Machine-learning estimates, not calculations

surrogate r2SCAN+rVV10 gives V2B3 (010) on top of sodium iodide (100) (remark: this method failed a lab check: work of separation) a separation work of 0.64 J/m2.
surrogate r2SCAN+rVV10 predicts that magnesium gallate (001) covered by magnesium (0001) (remark: this method failed a lab check: a work of adhesion's change between two substrates) has an ideal work of separation (W_sep) of 0.74 J/m2.
surrogate r2SCAN+rVV10 gives MnIr (112) on top of BaMg2As2 (0001) (remark: this method failed a lab check: work of separation) a separation work of 2.27 J/m2.
surrogate r2SCAN+rVV10 predicts that Fm-3m Pt(100) on C2/m Al2O3(100) (remark: this method failed a lab check: work of separation) has a separation work of 0.82 J/m2.
surrogate r2SCAN+rVV10 predicts that copper (110) on top of strontium chloride (110) (remark: this method failed a lab check: work of separation) has a separation work of 0.74 J/m2.
surrogate r2SCAN+rVV10 predicts that AuSn4 (110) on top of ruthenium monosilicide (100) (remark: this method failed a lab check: work of separation) has a separation work of 2.32 J/m2.
surrogate r2SCAN+rVV10 predicts that iron monoboride (001) on top of aluminum (110) has a separation work of 3.03 J/m2.
surrogate r2SCAN+rVV10 gives Pmmn Cu3Al(021) on Fm-3m NaBr(100) (remark: this method failed a lab check: work of separation) a separation work of 0.52 J/m2.
surrogate r2SCAN+rVV10 gives silicon carbide (110) (F-43m) on top of Cu2CdGeTe4 (110) a separation work of 1.2 J/m2.
surrogate r2SCAN+rVV10 gives magnesium (0001) on top of lead iodide (0001) (remark: this method failed a lab check: work of separation) a separation work of 0.17 J/m2.
surrogate r2SCAN+rVV10 gives I4/mcm W2B(101) on P3121 GeO2(10-10) (remark: this method failed a lab check: work of separation) a separation work of 3.36 J/m2.
surrogate r2SCAN+rVV10 predicts that Pb(001) on MgGa2O4(001) (spinel structure) (remark: this method failed a lab check: a work of adhesion's change between two substrates) has an ideal work of separation (W_sep) of 0.44 J/m2.
surrogate r2SCAN+rVV10 gives CoPt (001) on top of zirconium diboride (0001) a separation work of 5.55 J/m2.
surrogate r2SCAN+rVV10 predicts that tin selenide (010) (Cmcm) on top of calcium fluoride (110) has a separation work of 0.38 J/m2.
surrogate r2SCAN+rVV10 predicts that Y(0001) on Hf-ended SrHfO3(010) (orthorhombic perovskite structure) (remark: this method failed a lab check: a work of adhesion's change between two substrates) has an ideal work of separation (W_sep) of 1.96 J/m2.
surrogate r2SCAN+rVV10 gives I41/amd YSi2(001) on F-43m ZnSe(100) (remark: this method failed a lab check: work of separation) a separation work of 1.09 J/m2.
surrogate r2SCAN+rVV10 gives magnesium titanate (10−14) covered by tungsten (110) (remark: this method failed a lab check: a work of adhesion's change between two substrates) an ideal work of separation (W_sep) of 1.56 J/m2.
surrogate r2SCAN+rVV10 predicts that titanium carbide (100) on top of zirconium tritelluride (001) has a separation work of 0.59 J/m2.
surrogate r2SCAN+rVV10 gives FeNi3 (110) on top of zirconium monosilicide (010) a separation work of 3.91 J/m2.
surrogate r2SCAN+rVV10 gives Ti3B4 (001) on top of molybdenum phosphide (10-10) a separation work of 4.32 J/m2.
surrogate r2SCAN+rVV10 gives Pa-3 PdSb2(110) on P42/mnm SnO2(110) (remark: this method failed a lab check: work of separation) a separation work of 1.16 J/m2.
surrogate r2SCAN+rVV10 predicts that PtSb (10-11) on top of TiRu (100) has a separation work of 4.11 J/m2.
surrogate r2SCAN+rVV10 gives YNiSb (110) on top of HgCdTe2 (100) [zincblende (110)] a separation work of 1.71 J/m2.
surrogate r2SCAN+rVV10 gives thorium mononitride (111) on top of pentatitanium trisilicide (0001) a separation work of 2.99 J/m2.
surrogate r2SCAN+rVV10 predicts that tantalum monoboride (001) on top of indium monotelluride (100) has a separation work of 2.01 J/m2.
surrogate r2SCAN+rVV10 predicts that Ba3SnO (110) on top of SiGe (110) (remark: this method failed a lab check: work of separation) has a separation work of 1.49 J/m2.
surrogate r2SCAN+rVV10 gives BaMoO3 (110) on top of magnesium fluoride (100) (remark: this method failed a lab check: work of separation) a separation work of 0.9 J/m2.
surrogate r2SCAN+rVV10 gives anatase-type titanium dioxide (001) covered by cerium (001) (remark: this method failed a lab check: a work of adhesion's change between two substrates) an ideal work of separation (W_sep) of 2.55 J/m2.
surrogate r2SCAN+rVV10 predicts that I-4 Ni3P(101) on I4/mmm In(101) has a separation work of 2.31 J/m2.
surrogate r2SCAN+rVV10 gives P4/mbm Nb3Si2(110) on Im-3m Nb(110) a separation work of 4.33 J/m2.
surrogate r2SCAN+rVV10 predicts that copper germanium telluride (010) on top of trigonal silica (10-11) (remark: this method failed a lab check: work of separation) has a separation work of 1.01 J/m2.
surrogate r2SCAN+rVV10 gives yttrium monoselenide (100) on top of thorium(IV) nitride (0001) (remark: this method failed a lab check: work of separation) a separation work of 1.06 J/m2.